In place of calculations or measurements, all entries below give a machine-learned model's estimate of what the named method would yield. Some random noise has been added.

As for the first-neighbour pair formed by Pt occupying one Cu site and Zr on the Cu sublattice in Cu2O (remark: all defects neutral), the pairwise binding energy with estimated HSE06 comes out at 1.83 eV.
As for the Ta_Si substitutional defect next to one Au atom in place of a host Si atom in Si (remark: all defects neutral), the binding energy with estimated HSE06 comes out at 1.65 eV.
The estimated r2SCAN data give the relaxed interfacial work of separation for the interface between Au(111) and MoB(112) (α-MoB structure) containing B at a coverage of 2/3 ML (remark: not checked against measurements) as 1.40 J/m2.
For reference, the estimated r2SCAN+rVV10 relaxed work of separation (impurity left on the energetically preferred surface) for the Ir(111)-on-CuAl2-type Ni2B(101) interface carrying Al at a coverage of 1/3 ML (remark: this method has passed no lab check, and failed one on pairs that react) is 3.99 J/m2.
Within the estimated HSE06 approximation, the trapping energy (energy released when the neutral cluster binds one more neutral interstitial) for one Cu atom in an interstitial position attached to the Si4V cluster in Ge (Fd-3m) takes the value about 3.7 eV.
Estimated r2SCAN puts the interfacial dopant segregation energy for the Au_i defect at the buried interface of amorphous Y2O3-covered Si(001) (remark: an idealized interface; a learned potential made the glass) at -1.1 eV.
According to estimated HSE06, the binding energy (separated minus paired, all defects neutral) for 3C-SiC with one Sb atom in place of a host C atom sitting right next to Ba at a site normally held by Si equals 1.28 eV.
Within the estimated HSE06 approximation, the incremental interstitial binding energy for the complex formed when Sc at an interstitial site joins the CV complex in Si (Fd-3m) (remark: all defects neutral) takes the value about 4.4 eV.
We consider Ti(0001) bonded to ScN(001) (rock salt structure) with 9.9e14 atoms/cm² of Cl in between (remark: not checked against measurements), for which the estimated r2SCAN relaxed separation work is 0.24 J/m².
Result for the CuPd(110)/VN(001) (rock salt structure) boundary decorated with Al at a coverage of 0.42 ML (remark: this method has passed no lab check, and failed one on pairs that react), estimated r2SCAN+rVV10 level, relaxed adhesion energy (work per area to split the interface, minimized over which surface keeps the impurity): 2.2 J/m².
The estimated HSE06 result for the pair stabilization energy (energy saved by combining two neutral defects into a neutral complex) of the O_Si substitutional defect as a nearest neighbour of substitutional Ca on the Si site in SiGe, ordered as zinc blende (the real alloy is random) is 2.25 eV.
System: Y(0001)/Mo-ended CuAl2-type Mo2B(001) with P at 3/4 monolayer coverage between film and substrate (remark: not checked against measurements); functional: estimated r2SCAN; relaxed separation energy per unit area: 2.6 J/m².
The estimated HSE06 number for the neutral-state binding energy of a defect pair in β-Si3N4 with Nb occupying one Si site next to a vacancy on the N sublattice is 2.45 eV.
